Predictions of a model fitted to DFT for possibly hypothetical materials (not simulated directly).

Q: What does ML-r2SCAN give for a neutral B monovacancy in Hf4B2N3 (R-3m, no. 166) (B-rich conditions)?
A: The formation energy is 1.76 eV.

Q: What does ML-r2SCAN give for a neutral O monovacancy in Sr2ZnSeO6 (C2/c, no. 15) (O-rich conditions)?
A: The formation energy is 1.83 eV.

Q: What does ML-r2SCAN give for a neutral Sc monovacancy in ScRu2SiC (Cmcm, no. 63) (Sc-rich conditions)?
A: The formation energy is 4.70 eV.

Task: estimate the ML-r2SCAN result for a neutral Na monovacancy in NaAuS (P6_3/mmc, no. 194) (Na-rich conditions).
Answer: formation energy 2.33 eV

Q: What does ML-r2SCAN give for a neutral Si monovacancy in Zr2CuSi (Pmn2_1, no. 31) (Si-rich conditions)?
A: The formation energy is 3.63 eV.

Q: What does ML-r²SCAN+rVV10 give for a neutral Na monovacancy in Fr4Na9Pm6Er3Te20 (Amm2, no. 38) (Na-rich conditions)?
A: The formation energy is 2.23 eV.

Q: What does ML-r2SCAN give for a neutral Ba monovacancy in Ba6Co4Si2SnRh2 (Cmm2, no. 35) (Ba-rich conditions)?
A: The formation energy is 1.46 eV.

Task: estimate the ML-r2SCAN result for a neutral Se vacancy in SrRh4Se6 (P4/mmm) (Se-rich).
Answer: formation energy 2.28 eV